Estimates, from a fitted model

For each compound: ML-estimated lattice parameter c [Å]; ML-estimated enthalpy of formation ΔH_f [eV/atom]; ML-estimated modulus of compression [GPa]
Cu0.5CrP0.5Te2 (space group I-42d, #122) 14.43 -0.25 45.6
EuRu2Au10 (space group P42/nnm, #134) 6.98 -0.09 141
B12Ru (space group I4/mmm, #139) 7.79 -0.13 235
W15S19 (space group R-3c, #167) 13.52 -0.61 73
La2TeS2 (space group P-3m1, #164) 10.34 -2.33 54
Re0.87W0.13B2 (space group P63/mmc, #194) 9.86 -0.43 360